Estimates for ideal, clean interfaces

fcc Cu (111) covered by tetragonal Sn (101) by ML-r²SCAN+rVV10 -> ideal work of separation 2.09 J/m^2
trigonal BaMg2As2 (0001) covered by trigonal Ti3O (0001) by ML-r²SCAN+rVV10 (remark: this method failed a lab check: work of separation) -> ideal work of separation 1.81 J/m^2
P6/mmm NbAu2(11-20) on P63/mmc PtSn(10-10) by ML-r²SCAN+rVV10 -> ideal work of separation 2.39 J/m^2
cubic YIr2 (111) covered by α-Ti3SiC2 (0001) by ML-r²SCAN+rVV10 -> ideal work of separation 4.75 J/m^2
triclinic Nb2Se9 (010) covered by cubic InP (100) by ML-r²SCAN+rVV10 -> ideal work of separation 1.16 J/m^2
hexagonal Zr5Si3 (10-10) covered by cubic PtAl (110) by ML-r²SCAN+rVV10 -> ideal work of separation 3.95 J/m^2
triclinic Te3SeO8 (001) covered by ZrSi2-type HfGe2 (021) by ML-r²SCAN+rVV10 (remark: this method failed a lab check: work of separation) -> ideal work of separation 0.42 J/m^2
Fm-3m Rb2O(111) on P63/mmc MoTe2(0001) by ML-r²SCAN+rVV10 -> ideal work of separation 0.33 J/m^2
6H SiC (0001)B covered by hexagonal Pm (0001) by ML-r²SCAN+rVV10 (remark: this method failed a lab check: work of separation) -> ideal work of separation 4.2 J/m^2
orthorhombic TiSi (110) covered by tetragonal TaAs (001) by ML-r²SCAN+rVV10 -> ideal work of separation 3.25 J/m^2
hexagonal TaB2 (0001) covered by tetragonal V5Si3 (101) by ML-r²SCAN+rVV10 -> ideal work of separation 4.87 J/m^2
Sc (0001) deposited on IrSi (011) (MnP type) by ML-r²SCAN+rVV10 (remark: this method has passed no lab check, and failed one on pairs that react) -> ideal work of separation 4.59 J/m^2
cubic SrMg (100) covered by orthorhombic Y3Ge4 (001) by ML-r²SCAN+rVV10 -> ideal work of separation 1.72 J/m^2
Cmc21 Cs2S3(010) on R-3m TlBiS2(01-12) by ML-r²SCAN+rVV10 -> ideal work of separation 0.28 J/m^2
Pm-3m BaSnO3(100) on Pnma PbCl2(100) by ML-r²SCAN+rVV10 -> ideal work of separation 0.59 J/m^2
TiSi2 (021) (Cmcm) covered by β′-TaRu (101) by ML-r²SCAN+rVV10 -> ideal work of separation 3.86 J/m^2
fcc Pd (111) covered by fcc Pt (110) by ML-r²SCAN+rVV10 -> ideal work of separation 3.62 J/m^2
orthorhombic Sc2Te3 (001) covered by orthorhombic BaTiO3 (010) by ML-r²SCAN+rVV10 -> ideal work of separation 1.23 J/m^2
Co (0001) deposited on HfSi (210) (FeB type) by ML-r²SCAN+rVV10 (remark: this method has passed no lab check, and failed one on pairs that react) -> ideal work of separation 3.79 J/m^2
orthorhombic Co2Si (101) covered by tetragonal Sn (101) by ML-r²SCAN+rVV10 -> ideal work of separation 2.9 J/m^2
A15 Nb3Au (100) covered by body-centered tetragonal In (101) by ML-r²SCAN+rVV10 -> ideal work of separation 2.59 J/m^2
hexagonal Tm (10-11) covered by α-V3S (110) by ML-r²SCAN+rVV10 -> ideal work of separation 2.69 J/m^2
Im-3m V(110) on F-43m YNiSb(110) by ML-r²SCAN+rVV10 (remark: this method failed a lab check: work of separation) -> ideal work of separation 3.04 J/m^2
orthorhombic Y3TaO7 (010) covered by A15 Nb3Te (100) by ML-r²SCAN+rVV10 (remark: this method failed a lab check: work of separation) -> ideal work of separation 1.52 J/m^2